| formula | space group | theory | estimated electronic band gap [eV] |
|---|---|---|---|
| Be15MnS16 | I-43m, No. 217 | ML-G0W0 with spin-orbit coupling | 4.3 |
| BaNbVO6 | Pmc21 | ML-G0W0 with spin-orbit coupling | 4.0 |
| NaBa4Sb3O12 | Im-3m | ML-DD-r2SCANH with spin-orbit coupling | 4.9 |
| C10H18Pd2N4O10 | P-1 | ML-HSE06 | 3.8 |
| AgMgTe2F11 | C2/m, No. 12 | ML-HSE06 | 5.4 |
| BaO3 | P2_1/c, No. 14 | ML-DD-r2SCANH with spin-orbit coupling | 6.4 |
| Y2BC2H | Pnma, No. 62 | ML-HSE06 | 0.6 |
| KTaBr3Cl3 | R3m, No. 160 | an ML model of an optimally tuned hybrid with spin-orbit coupling | 4.0 |